tetragonal samarium vanadate in I41/amd by ML-HSE06 => electronic polarisability 10 Å³ per formula unit
beryllium iodide in Ibam by ML-r²SCAN and r²SCAN+rVV10 => electronic polarisability 12 Å³ per formula unit
AlAgSe2O8 in P4/ncc by ML-HSE06 => electronic polarisability 14 Å³ per formula unit
Bi2ZnHf2Se2S6 in Amm2 by ML-HSE06 => electronic polarisability 56 Å³ per formula unit